Surrogate-model predictions

| Crystal | Space group | Case | Functional | Remark | Result |
|---|---|---|---|---|---|
| c-BN | - | W_B-Li_i pair | ML-estimated HSE06 | - | neutral complex dissociation energy 2.97 eV |
| monoclinic ZrO2 | P21/c | Sr on Zr's site next to interstitial C | ML-HSE06 | - | neutral-state association energy 4.51 eV |
| Ga2O3 | C2/m | mobile interstitial I with charge +1, β-phase | surrogate HSE06 | - | diffusion barrier 0.32 eV |
| zinc-blende CdTe | F-43m | sodium at a cadmium site paired with a cobalt interstitial | ML-estimated HSE06 | - | binding energy associated with Na_Cd(-1) + Co_i(+2) → Na_Cd–Co_i(+1) 0.79 eV |
| alpha-quartz SiO2 | P3221 | nearest-neighbour pair of Cu at an interstitial site and Sc occupying one Si site | ML-HSE06 | shallow levels aren't counted | ε(0/-2) above the valence band maximum 6.69 eV |
| cubic In2O3 | - | complex of a gallium atom occupying an oxygen site and a Cr_i interstitial | ML-predicted HSE06 | shallow levels aren't counted | +1/0 thermodynamic level (from VBM) 2.53 eV |
| α-Al2O3 | - | Li-on-Al substitution and one Hf atom in place of a host Al atom side by side | estimated HSE06 | shallow levels aren't counted | E(-1/-2) − E_VBM 7.73 eV |
| diamond cubic Si | Fd-3m | nearest-neighbor pair of a sodium atom at an interstitial site and a copper atom at an interstitial site | ML-predicted HSE06 | - | complex binding energy for total charge 0 0.37 eV |